Estimates for ideal, clean interfaces

| formula | theory | remark | work of separation [J/m²] |
|---|---|---|---|
| film of Ca(001) on MoO<sub>2</sub>(−101) | surrogate r²SCAN+rVV10 | this method has passed no lab check, and failed one on pairs that react | 2.53 |
| CuZn(110) on TiO2-ended SrTiO3(001) (cubic perovskite structure) | surrogate r²SCAN+rVV10 | this method failed a lab check: a work of adhesion's change between two substrates | 0.93 |
| ZrMo<sub>2</sub>(111) (Fd-3m) deposited on Cu(111) (Fm-3m) | surrogate r²SCAN+rVV10 | - | 3.99 |
| Hf(10-11) (P6<sub>3</sub>/mmc) deposited on K<sub>2</sub>Se<sub>3</sub>(110) (Cmc2<sub>1</sub>) | surrogate r²SCAN+rVV10 | this method failed a lab check: work of separation | 2.47 |
| YGe(001) (Cmcm) deposited on Sn(100) (I4<sub>1</sub>/amd) | surrogate r²SCAN+rVV10 | - | 1.4 |
| I4/mcm TiSb2(101) on Fd-3m Si(100) | surrogate r²SCAN+rVV10 | this method failed a lab check: work of separation | 1.52 |
| ScPd<sub>3</sub>(111) (Pm-3m) deposited on YSi<sub>2</sub>(001) (I4<sub>1</sub>/amd) | surrogate r²SCAN+rVV10 | - | 3 |
| Au(111) (Fm-3m) deposited on CeO<sub>2</sub>(110) (Fm-3m) | surrogate r²SCAN+rVV10 | this method failed a lab check: work of separation | 0.81 |